Machine-learned estimates follow: all values approximate what the named method would give, and none is a calculation or measurement. Some random noise has been added.

The table lists the ML-r²SCAN interface segregation energy for an interstitial copper atom located at the Si (111)/Pd boundary (remark: an idealized interface) as -1.6 eV.
For one platinum atom in an interstitial position at the Si (001) face beneath a layer of PdGa5 (remark: an idealized interface), we find the ML-r²SCAN interface segregation energy (lowest-energy interface site minus semiconductor bulk site) to be -3.1 eV.
For tellurium occupying one Si site at the interface of Ta2Si (CuAl2 type) on Si (001) (remark: an idealized interface), the ML-r²SCAN segregation energy is about -1.3 eV.
Evaluating the segregation energy (best interface site versus semiconductor bulk, negative values favour pile-up) for the Au/SiGe (001) heterointerface hosting an extra nickel atom between lattice sites (remark: an idealized interface) with ML-r²SCAN gives -0.98 eV.
Our ML-r²SCAN estimate of the segregation energy (dopant energy at the best interface site minus that inside the semiconductor) for an interstitial niobium atom at the interface of SiGe (001) with an overlayer of Cr (remark: an idealized interface) is about -2.0 eV.
